# ML estimates for real and hypothetical materials (not first-principles results)

Crystal; Symmetry; Method; Remark; Result
Ga12SiP6O28; No. 55; ML-r²SCAN; -; static relative permittivity 11.9
interface of PbSn0.25Ti0.75O3 with BaTiO3 on a (001) PbSnO3 substrate; -; an ML model of a dielectric-dependent hybrid with spin–orbit coupling; this method failed a lab check; conduction band offset ΔEc (positive if lower in PbSn0.25Ti0.75O3) -0.04 eV